Estimated by a model fitted to DFT

ML-predicted r2SCAN+rVV10 gives a rhombohedral Pd20Te7(01-12)/B27-TiB(101) junction a work of separation per unit area of 4.14 J/m2.

ML-predicted r2SCAN+rVV10 predicts that I4/m Nb5Te4(110) on Pnma MoGe2(001) has a work of separation per unit area of 1.49 J/m2.

ML-predicted r2SCAN+rVV10 predicts that a film of Fe(110) on Zr-terminated SrZrO3(101) (remark: this method failed a lab check: a work of adhesion's change between two substrates) has an interface separation energy of 1.69 J/m2.

ML-predicted r2SCAN+rVV10 gives Li(110) on Li2SiO3(100) (lithium metasilicate structure) (remark: this method failed a lab check: a work of adhesion's change between two substrates) an interface separation energy of 0.69 J/m2.

ML-predicted r2SCAN+rVV10 predicts that a cubic GaN(110)/cubic NaCl(110) junction has a work of separation per unit area of 0.73 J/m2.

ML-predicted r2SCAN+rVV10 predicts that a monoclinic Hf2Te(001)/rhombohedral Bi(01-15) junction has a work of separation per unit area of 0.99 J/m2.

ML-predicted r2SCAN+rVV10 predicts that a bcc Ta(110)/B27-TiB(210) junction has a work of separation per unit area of 4.68 J/m2.

ML-predicted r2SCAN+rVV10 gives a cubic SrPd2(111)/orthorhombic SrZnO2(001) junction (remark: this method failed a lab check: work of separation) a work of separation per unit area of 1.41 J/m2.

ML-predicted r2SCAN+rVV10 predicts that a tetragonal ZrSiSe(001)/hexagonal WC(10-10) junction has a work of separation per unit area of 0.42 J/m2.

ML-predicted r2SCAN+rVV10 gives I41/amd Mo2N(100) on P4/mmm NbIr(110) a work of separation per unit area of 4.6 J/m2.

ML-predicted r2SCAN+rVV10 predicts that a fcc Ag(100)/rhombohedral RbLuS2(10-14) junction (remark: this method failed a lab check: work of separation) has a work of separation per unit area of 0.67 J/m2.

ML-predicted r2SCAN+rVV10 gives an orthorhombic PtSi(101)/fcc Cu(110) junction a work of separation per unit area of 2.87 J/m2.

ML-predicted r2SCAN+rVV10 gives a hcp Lu(0001)/C15 YPt2(110) junction a work of separation per unit area of 4 J/m2.

ML-predicted r2SCAN+rVV10 gives a trigonal Sb2Te(0001)/cubic PbSe(111) junction (remark: this method failed a lab check: work of separation) a work of separation per unit area of 0.38 J/m2.

ML-predicted r2SCAN+rVV10 predicts that Pm-3m YB6(111) on Fd-3m MgRh2O4(111) (remark: this method failed a lab check: work of separation) has a work of separation per unit area of 2.58 J/m2.

ML-predicted r2SCAN+rVV10 gives a tetragonal AgGaSe2(101)/orthorhombic Rh2S3(100) junction a work of separation per unit area of 0.64 J/m2.

ML-predicted r2SCAN+rVV10 predicts that a cubic LuPd(100)/hexagonal Nb3S4(11-20) junction has a work of separation per unit area of 2.32 J/m2.

ML-predicted r2SCAN+rVV10 predicts that a tetragonal FePt(001)/1T-PdTe2(0001) junction has a work of separation per unit area of 2.3 J/m2.

ML-predicted r2SCAN+rVV10 predicts that Rh(001) on Si-ended CoSi(111) (FeSi structure) (remark: this method has passed no lab check, and failed one on pairs that react) has an interface separation energy of 4.78 J/m2.

ML-predicted r2SCAN+rVV10 predicts that a monoclinic Ba2ZnO3(001)/ilmenite-type CaSnO3(01-12) junction has a work of separation per unit area of 1.37 J/m2.

ML-predicted r2SCAN+rVV10 predicts that a monoclinic BaBiO3(111)/chalcopyrite CuInTe2(110) junction has a work of separation per unit area of 1.13 J/m2.

ML-predicted r2SCAN+rVV10 predicts that a cubic Nb3Ge(100)/trigonal Ta2C(0001) junction has a work of separation per unit area of 4.9 J/m2.

ML-predicted r2SCAN+rVV10 gives a rhombohedral RbLaO2(10-14)/trigonal CaMg2As2(0001) junction a work of separation per unit area of 0.86 J/m2.

ML-predicted r2SCAN+rVV10 predicts that a film of Au(111) on LaB6(111) (remark: this method has passed no lab check, and failed one on pairs that react) has an interface separation energy of 1.41 J/m2.